At the ML model of a learned potential level, melt-quenched amorphous Si14As81Sb5 shows a density of 4.36 g/cm³.
At the ML-r²SCAN level, Co2Ti3 (space group I4/mmm) shows a formation energy of -0.30 eV/atom.
According to ML-r²SCAN, AgMo on an amorphous ZrO2 substrate (remark: a learned potential made the glass; this method failed a lab check) has an effective work function of 3.94 eV.
According to ML-r2SCAN+rVV10 with HSE06 band edges, an Im-3m Ta(110)/P3_121 GeO2(01-11) Schottky contact, coincidence cell 3 (remark: this method failed a lab check) has an electron barrier of 0.41 eV.
At the ML-r²SCAN level, Be8S3Se7Zn2 (space group P2) shows a static dielectric constant of 7.9.
At the ML-r²SCAN level, Mo3P (space group Cmcm) shows a resistivity at 300 K of 57 μΩ cm.
At the ML-r²SCAN level, AlLa7Pt4 (space group Cm) shows a plasma frequency of 1.99 eV.
At the ML-r²SCAN level, NbB2 on GaAs(001) shows an interface energy of 1.38 J/m².
According to ML-r2SCAN, from the Fermi surface, Au2BMoOs4Zn2 (space group R-3m) has a mean plasma frequency of 4.11 eV.
According to ML-r²SCAN, the (001) Ni2Rh3 surface (space group C2/m) has an adsorption energy of F by r2SCAN of -0.43 eV.
At the ML-r²SCAN level, the (100) Al5Ni3Y2 surface (space group Cmc2_1) shows a work function of 4.03 eV.
According to ML-r²SCAN, the (21-31) surface of Ni6ZnIn5 (space group P6/mmm) has an adsorption energy of Cl by r2SCAN of -1.40 eV.
According to ML-r2SCAN+rVV10 with HSE06 band edges, Mg_i in MgSe2Zn (space group P-4m2) (growth conditions giving the lowest defect formation energy) (remark: further charges may be stable) has a formation energy with Fermi level in mid gap of 1.29 eV.
At the ML-r2SCAN+rVV10 level, Im-3m Mo(100) deposited on R-3m Bi2Te2Se(0001) (remark: this method failed a lab check) shows a work of separation of 2.20 J/m².
At the ML-r2SCAN+rVV10 with HSE06 band edges level, a Pm-3m Pd3Sn(111)/Fm-3m Na2O(111) Schottky contact (remark: this method failed a lab check) shows an electron barrier of 2.57 eV.
According to ML-r²SCAN, RhV3 (space group Cmcm) has a plasma frequency of 3.73 eV.